| Crystal | Symmetry | Theory | Work function [eV] |
|---|---|---|---|
| (20-21) hexagonal Mg<sub>2</sub>Cu<sub>3</sub>Be surface | P6<sub>3</sub>/mmc | ML-DFT-r2SCAN | 4.0 |
| (1 0 0) orthorhombic Nb<sub>2</sub>Ti surface | Pbcn | ML-DFT-r2SCAN | 3.8 |
| (1 0 0) cubic SrY<sub>12</sub>Co<sub>6</sub> surface | Im-3 | ML-DFT-r2SCAN | 2.9 |
| (3 0 1) tetragonal W<sub>3</sub>B<sub>2</sub> surface | P4/mbm | ML-DFT-r2SCAN | 4.7 |